{"formula": "bismuth(III) selenide", "sg": "R-3m", "case": "Se_i diffusion, path: the easiest", "xc": "ML-HSE06 on a learned potential's paths", "migration energy [eV]": 0.66}
{"formula": "PdGeTe", "sg": "Pca21", "case": "vacancy-mediated palladium self-diffusion, path: the easiest", "xc": "ML-r²SCAN on a learned potential's paths", "migration energy [eV]": 1.77}
{"formula": "Ta3BeS6", "sg": "P63/mcm", "case": "vacancy-mediated sulfur self-diffusion, path: the easiest", "xc": "ML-r²SCAN on a learned potential's paths", "migration energy [eV]": 2.32}
{"formula": "YSe3", "sg": "Cmcm", "case": "vacancy-mediated yttrium self-diffusion, path: the easiest", "xc": "ML-r²SCAN+rVV10 on a learned potential's paths", "migration energy [eV]": 1.79}
{"formula": "purple gold", "sg": "Fm-3m", "case": "Al_i diffusion, path: the easiest", "xc": "ML-r²SCAN on a learned potential's paths", "migration energy [eV]": 1.27}
{"formula": "CaSb2F12", "sg": "P-1", "case": "vacancy-mediated calcium self-diffusion, ion charge: 2, path: the easiest", "xc": "ML-HSE06 on a learned potential's paths", "migration energy [eV]": 1.71}
{"formula": "Mg2HgTeS2", "sg": "Cmc21", "case": "S migration by the interstitial mechanism, path: the easiest", "xc": "ML-r²SCAN+rVV10 on a learned potential's paths", "migration energy [eV]": 0.53}
{"formula": "Be3Ac4O9", "sg": "Aem2", "case": "Be_i diffusion, ion charge: 1, path: the easiest", "xc": "ML-r²SCAN on a learned potential's paths", "migration energy [eV]": 0.99}
{"formula": "CGe2", "sg": "Fddd", "case": "vacancy-mediated germanium self-diffusion, path: the easiest", "xc": "ML-r²SCAN on a learned potential's paths", "migration energy [eV]": 0.61}
{"formula": "HfTi3O8", "sg": "I-42m", "case": "O migration by the vacancy mechanism, charge: -2, path: the easiest", "xc": "ML-HSE06 on a learned potential's paths", "migration energy [eV]": 0.49}
{"formula": "DyCsS2", "sg": "P63/mmc", "case": "vacancy-mediated sulfur self-diffusion, ion charge: -2, path: the easiest", "xc": "ML-HSE06 on a learned potential's paths", "migration energy [eV]": 1.28}
{"formula": "strontium pyrovanadate", "sg": "Cmc21", "case": "vacancy-mediated strontium self-diffusion, ion charge: 2, path: the easiest", "xc": "ML-HSE06 on a learned potential's paths", "migration energy [eV]": 1.80}
{"formula": "Sc8AsP3Te4", "sg": "R-3m", "case": "vacancy-mediated arsenic self-diffusion, path: the easiest", "xc": "ML-r²SCAN on a learned potential's paths", "migration energy [eV]": 2.76}
{"formula": "Np2ONS", "sg": "Pmmm", "case": "N_i diffusion, ion charge: 2, path: the easiest", "xc": "ML-r²SCAN on a learned potential's paths", "migration energy [eV]": 0.69}
{"formula": "C14H14AgTc5O3", "sg": "P2/c", "case": "vacancy-mediated silver self-diffusion, ion charge: 1, path: the easiest", "xc": "ML-r²SCAN+rVV10 on a learned potential's paths", "migration energy [eV]": 1.35}
{"formula": "barium chromate", "sg": "I41/a", "case": "Ba_i diffusion, ion charge: 2, path: the easiest", "xc": "ML-r²SCAN on a learned potential's paths", "migration energy [eV]": 0.26}